These calculated values have been blurred a little, so none is exact

| formula | system | method | remark | Eb (Ba_{Hf}[0] + Lu_{Hf}[-] ⇌ (Ba_{Hf}–Lu_{Hf})[-], isolated defects minus complex) [eV] |
|---|---|---|---|---|
| m-HfO₂ | defect pair of Lu substituting for Hf and Ba substituting for Hf (Lu_{Hf}–Ba_{Hf}) | approximate HSE06 | the host may rearrange around Ba_Hf–Lu_Hf(-1); the host may rearrange around Ba_Hf(0) | 0.16 |